Estimates for ideal, clean interfaces

Formula; Functional; Remark; Work of separation [J/m2]
trigonal Ge2As2Te5(0001) on top of cubic RbBr(100); ML-predicted r²SCAN+rVV10; -; 0.23
F-43m LiAlSi(110) on R-3c LaAlO3(11-20); ML-predicted r²SCAN+rVV10; -; 1.59
Fd-3m YPt2(100) on P63/mmc Sr(0001); ML-predicted r²SCAN+rVV10; -; 2.21
Al(111) on CaCO3(10−14) (calcite structure); ML-predicted r²SCAN+rVV10; this method failed a lab check: a work of adhesion's change between two substrates; 0.58
Im-3m Nb(110) on P42/mnm CoF2(100); ML-predicted r²SCAN+rVV10; this method failed a lab check: work of separation; 2.55
bcc Ta(100) on top of tetragonal NbP(001); ML-predicted r²SCAN+rVV10; -; 6.38
Pm-3m PdCu3(100) on Pm-3m TiRe(110); ML-predicted r²SCAN+rVV10; -; 4.25
Pm-3m LaSn3(100) on Fm-3m Pd(111); ML-predicted r²SCAN+rVV10; -; 3.44
orthorhombic ScSi(111) on top of bcc Ta(100); ML-predicted r²SCAN+rVV10; -; 3.32
Mo-terminated Mo3Si(001) with a Ba(110) overlayer; ML-predicted r²SCAN+rVV10; this method has passed no lab check, and failed one on pairs that react; 1.95
monoclinic NbSe3(10-1) on top of monoclinic Ir4Si5(001); ML-predicted r²SCAN+rVV10; -; 0.91
trigonal SiO2(10-10) on top of rhombohedral NaRhO2(0001); ML-predicted r²SCAN+rVV10; -; 1.67